Values estimated by a neural network for possibly hypothetical materials (not simulated directly):

[ML-r²SCAN+rVV10] Si-ended Ti3SiC2 (0001) covered by RuAl (110) (remark: this method failed a lab check): contact angle = 57 degrees
[ML-r²SCAN] AgAlO2 (I-42d), (102) surface, from the bulk band edges: electron affinity = 5.05 eV